Surrogate-model predictions:

an ML model of a dielectric-dependent hybrid + SOC run on Ba0.5Pb0.5HfO3/SrHfO3 on PbZrO3(001) (remark: this method failed a lab check) finished: E_c(SrHfO₃) - E_c(Ba₀.₅Pb₀.₅HfO₃) = 1.23 eV
ML-r2SCAN run on MoB₄ [Pnnm, No. 58] finished: direction-averaged coefficient of linear thermal expansion (CLTE) at 300 K = 4.5 ppm/°C